Estimated by a model fitted to DFT

{"formula": "Au(111) on a SiO2(001) (α-cristobalite structure) substrate", "xc": "ML-estimated r2SCAN+rVV10", "remark": "this method failed a lab check: a work of adhesion's change between two substrates", "work of separation [J/m²]": 1}
{"formula": "LaS(100) on PtGe2(110)", "xc": "ML-estimated r2SCAN+rVV10", "work of separation [J/m²]": 1.6}
{"formula": "I-42d ZnCN2(110) on R-3c InF3(0001)", "xc": "ML-estimated r2SCAN+rVV10", "work of separation [J/m²]": 0.5}
{"formula": "CaBr2(110) on YNiBi(110)", "xc": "ML-estimated r2SCAN+rVV10", "work of separation [J/m²]": 0.7}
{"formula": "PdSi(011) on ScB2(11-20)", "xc": "ML-estimated r2SCAN+rVV10", "work of separation [J/m²]": 4}
{"formula": "InOF(101) on BaBiO3(010)", "xc": "ML-estimated r2SCAN+rVV10", "work of separation [J/m²]": 1.5}
{"formula": "Ti8Se3(001) on Fe3Si(110)", "xc": "ML-estimated r2SCAN+rVV10", "work of separation [J/m²]": 3.2}
{"formula": "VH2(110) on BaCu2Se2(100)", "xc": "ML-estimated r2SCAN+rVV10", "remark": "this method failed a lab check: work of separation", "work of separation [J/m²]": 1.7}
{"formula": "AlN(0001)A on ZnO(10-10)", "xc": "ML-estimated r2SCAN+rVV10", "work of separation [J/m²]": 3}
{"formula": "KNbO3(100) on MgO(100)", "xc": "ML-estimated r2SCAN+rVV10", "work of separation [J/m²]": 0.4}
{"formula": "P63/mmc MnAs(10-10) on Pnma Sn2S3(001)", "xc": "ML-estimated r2SCAN+rVV10", "remark": "this method failed a lab check: work of separation", "work of separation [J/m²]": 0.7}
{"formula": "TiAl3(001) on SrSnO3(010)", "xc": "ML-estimated r2SCAN+rVV10", "remark": "this method failed a lab check: work of separation", "work of separation [J/m²]": 3}
{"formula": "TiC(100) on Sm2O2Te(101)", "xc": "ML-estimated r2SCAN+rVV10", "remark": "this method failed a lab check: work of separation", "work of separation [J/m²]": 0.9}
{"formula": "SiO2(001) [P41212] on BaHI(001)", "xc": "ML-estimated r2SCAN+rVV10", "work of separation [J/m²]": 0.6}
{"formula": "NdCd(111) on YMg(110)", "xc": "ML-estimated r2SCAN+rVV10", "work of separation [J/m²]": 1.8}
{"formula": "Ba(110) on a ZrN(110) (rock salt type) substrate", "xc": "ML-estimated r2SCAN+rVV10", "remark": "this method has passed no lab check, and failed one on pairs that react", "work of separation [J/m²]": 2}
{"formula": "Ni2Ge(101) on MgTe(10-10)", "xc": "ML-estimated r2SCAN+rVV10", "remark": "this method failed a lab check: work of separation", "work of separation [J/m²]": 1.3}
{"formula": "Fm-3m Au(111) on C2/m TaSb2(001)", "xc": "ML-estimated r2SCAN+rVV10", "work of separation [J/m²]": 2.6}
{"formula": "Zn(0001) on NbTe2(20-1)", "xc": "ML-estimated r2SCAN+rVV10", "work of separation [J/m²]": 0.7}
{"formula": "ThN(111) on Mo5Si3(101)", "xc": "ML-estimated r2SCAN+rVV10", "work of separation [J/m²]": 3.5}
{"formula": "P-3m1 PdTe2(0001) on Fddd TiSi2(001)", "xc": "ML-estimated r2SCAN+rVV10", "work of separation [J/m²]": 1.6}
{"formula": "Cr(110) on NbO(110)", "xc": "ML-estimated r2SCAN+rVV10", "work of separation [J/m²]": 2.2}
{"formula": "KYS2(0001) on KErS2(0001)", "xc": "ML-estimated r2SCAN+rVV10", "work of separation [J/m²]": 1.4}
{"formula": "P21/c TlAsS2(001) on I-42d ZnSnAs2(100)", "xc": "ML-estimated r2SCAN+rVV10", "work of separation [J/m²]": 0.6}
{"formula": "RuAl(110) on Bi2Sn2O7(110)", "xc": "ML-estimated r2SCAN+rVV10", "remark": "this method failed a lab check: work of separation", "work of separation [J/m²]": 1.6}
{"formula": "P-4m2 AlInP2(100) [zincblende (110)] on P63/mmc BN(0001)", "xc": "ML-estimated r2SCAN+rVV10", "work of separation [J/m²]": 0.3}
{"formula": "FePd(001) on NbTe4(110)", "xc": "ML-estimated r2SCAN+rVV10", "work of separation [J/m²]": 2.1}
{"formula": "Ni3C(11-23) on Nb5Te4(100)", "xc": "ML-estimated r2SCAN+rVV10", "work of separation [J/m²]": 1.7}
{"formula": "KYS2(0001) on BaMg2Sb2(0001)", "xc": "ML-estimated r2SCAN+rVV10", "work of separation [J/m²]": 0.2}
{"formula": "Mo(110) on a V2C(111) (ζ-Fe2N type) substrate", "xc": "ML-estimated r2SCAN+rVV10", "remark": "this method has passed no lab check, and failed one on pairs that react", "work of separation [J/m²]": 4.5}
{"formula": "hexagonal Co(10-11) on Ni3N(11-21)", "xc": "ML-estimated r2SCAN+rVV10", "work of separation [J/m²]": 3.7}
{"formula": "TiSi2(010) [Cmcm] on Ga2S3(010)", "xc": "ML-estimated r2SCAN+rVV10", "remark": "this method failed a lab check: work of separation", "work of separation [J/m²]": 1.3}